Predictions of a model fitted to DFT for possibly hypothetical materials.

| crystal | symmetry | system | method | remark | result |
|---|---|---|---|---|---|
| Al8Bi3Ge10TaTc10 | No. 194 | - | ML-r²SCAN | - | bulk modulus 150 GPa |
| CrNdB4 (chromium neodymium boride) | No. 191 | neutral Nd monovacancy, in the neodymium-rich limit | ML-r²SCAN | - | defect formation energy 3.7 eV |
| non-crystalline Zr0.59La0.25Al0.16O1.795 | - | - | ML-r2SCAN+rVV10 | a learned potential made the glass | density 5.4 g/cm³ |
| TiSrIr2N2 | P-4m2 | - | ML-r²SCAN | - | predicted band gap 0.0 eV |
| V in W at 700 K | - | - | ML-r²SCAN | - | free energy of segregation to grain boundaries -0.2 eV |
| Rb4CaBr6 | R-3c | at 300 K | ML-r2SCAN+rVV10 | - | isotopically pure lattice thermal conductivity 0.4 W/(m K) |
| La2O3 (lanthanum sesquioxide) | No. 164 | substitutional Br on the O site | ML-r2SCAN with HSE06 band edges | further charges may be stable | transition level above valence band (0/-1) 5.0 eV |
| interface of KNbO3 with K0.5Na0.5Ta0.25Nb0.75O3, coherently strained to (001)-oriented BaSnO3 | - | - | an ML model of a dielectric-dependent hybrid + SOC | this method failed a lab check | electron barrier from the first layer into the second 0.1 eV |